Approximate values from a learned model for known or invented materials (not simulated directly).

At the ML-r²SCAN+rVV10 level, a film of tetragonal MnGa(110) on cubic TaN(100), fit 2 shows a shortest interfacial contact distance of 2.22 Å.